Estimates, from a fitted model

For each compound: ML-estimated band gap [eV]; ML-estimated bulk modulus B [gigapascals]; ML-estimated thermal conductivity λ [W/mK]; ML-estimated energy of formation [eV/atom]; ML-estimated Debye temperature [K]
ZnYO$_2$Br | 4.4 65 3.48 -2.7 299
Tm0.9Sm0.1CoO3 | 1.5 208 3.58 -2.7 490
Ag0.92Li0.08CdSeBr | 2.1 34.5 0.53 -0.63 146
K$_2$Ge$_3$PtSe$_8$ (P2$_1$) | 1.8 19.8 0.77 -0.64 166
Cu$_2$Zn$_{0.2}$Cd$_{0.8}$SnS$_4$ (I$\bar{4}$) | 1.4 67 3.19 -0.54 276
Na$_{0.55}$Ti$_{0.45}$O$_2$ | 3.5 48.3 2.59 -2.0 421
AgBiS$_{1.8}$Se$_{0.2}$ | 0.9 51 0.297 -0.27 179
NaYSe2 (R-3m) | 3.2 40.9 3.23 -1.9 267
ZnH2SeO4 | 4.8 35.9 1.43 -1.2 323
Lu$_2$RuTaO$_7$ | 1.3 185 2.07 -3.0 384
K$_2$SeI$_6$ | 1.3 14.0 0.497 -0.69 113
V1.95Mn0.05Co2Se2O11 | 2.0 55 1.99 -1.6 359
TlBTe$_2$ | 1.1 25.4 1.07 -0.09 140
PrErCoAgO5 | 1.8 139 1.90 -2.5 348
AgSb(PS$_3$)$_2$ | 2.0 25.8 1.00 -0.29 218
Ba$_3$Bi$_{0.92}$Sb$_{0.08}$N | 0.8 30.4 0.95 -1.0 151
CuSbPbS0.6Se2.4 | 0.9 34.3 0.51 -0.34 179
KGd$_2$CuSe$_4$ | 1.7 47.6 1.32 -1.7 218
KIn$_5$Hg$_4$Te$_{12}$ | 1.0 23.6 0.54 -0.38 133
GaSb$_{0.79}$P$_{0.21}$ | 0.9 64 7.4 -0.27 292
SrTmMn$_2$S$_6$ | 1.1 60 1.32 -1.5 290
ZrNF (zirconium nitride fluoride) | 3.1 167 6.5 -2.8 513
RbCeTeS | 2.3 33.8 1.20 -1.9 188
Fe0.05P1.95S2O3 | 3.1 16.0 3.26 -1.4 274